Surrogate-model predictions

formula; functional; ideal work of separation [J/m²]
FeNi(100)/Bi2Ru2O7(111) stack; estimated r2SCAN+rVV10; 2.8